cesium lanthanum plutonium sulfide (Cs₂LaPuS₄) in P2/m, sulfur vacancy | ML-r2SCAN+rVV10 with HSE06 band edges (remark: further charges may be stable) | (-1/0) charge transition level above the VBM 2.32 eV
strontium molybdenum oxide (SrMoO₄) in I4₁/a, copper interstitial | ML-r2SCAN with HSE06 band edges (remark: further charges may be stable) | (-1/0) charge transition level above the VBM 4.80 eV
Ba2ZnMoO6 in Fm-3m, K on Ba's site | ML-r2SCAN with HSE06 band edges (remark: further charges may be stable) | (-1/0) charge transition level above the VBM 0.68 eV
BaLa2O4 in Fd-3m, V on La's site | ML-hybrid DFT (HSE06) (remark: further charges may be stable) | (-1/0) charge transition level above the VBM 4.04 eV